Properties predicted by machine learning for known or invented materials (not first-principles results)

compound, symmetry, theory, result
As₂Pd₈Au, C2/m, ML-r²SCAN, electrical resistivity times electron mean free path (ρ·λ) for transport along the best axis 13.9 ×10⁻¹⁶ Ω m²
LaRh6Si3Sb, P-6m2, ML-r²SCAN, atomic volume 15.6 Å³ per atom